Approximate values from a learned model for possibly hypothetical materials.

hexagonal Mg2ZnBN3 (space group P63/mmc)
functional: ML-r²SCAN
phonon contribution to the Helmholtz free energy (T = 50 K): 86.5 meV/atom